Neural-network predictions (not calculations):

When the (121) surface of Rb3AgO2 in Ibam is calculated with an ML model of the study of adsorption in HSE06+D4 (starting from r2SCAN's structures), the HSE06-D4 adsorption energy of OH is 0.01 eV.

When a (10-13) slab of NbLi2F6 in P-31m is calculated with ML-RPBE, the OH adsorption energy using the revised PBE functional of Hammer, Hansen and Nørskov is -0.66 eV.

We ran ML-RPBE on the (010) surface of CdBe2Te3 in Cc and found that its hydrogen adsorption energy calculated with the RPBE functional is 1.36 eV.

We ran ML-RPBE on the (001) surface of La4Y4Ir4Pd in P4/mmm and found that its OH adsorption energy using the revised PBE functional of Hammer, Hansen and Nørskov is -1.64 eV.

When a (401) slab of Al4ZnAg8 in C2/m is calculated with ML-RPBE, the nitrogen adsorption energy calculated with the RPBE functional is 0.20 eV.

When a (111) slab of Bi3Sc8Sb3 in C2 is calculated with an ML model of the study of adsorption in HSE06+D4 (starting from r2SCAN's structures), the HSE06-D4 adsorption energy of CO is -2.62 eV.

We ran ML-DFT-r2SCAN on a (112) slab of Ga6Pt5 in Immm and found that its Cl adsorption energy (r2SCAN) is -1.05 eV.

We ran an ML model of the study of adsorption in HSE06 (starting from r2SCAN's structures) on a (110) slab of MgZn3Te4 in P-43m and found that its O adsorption energy (HSE06) is 1.25 eV.